A fitted model's guesses for materials that may not exist (not calculations).

We ran ML-r2SCAN on Ra3ZnTiWO9 in P6_3mc (300 K) and found that its lattice thermal conductivity is 2.37 W/(m K).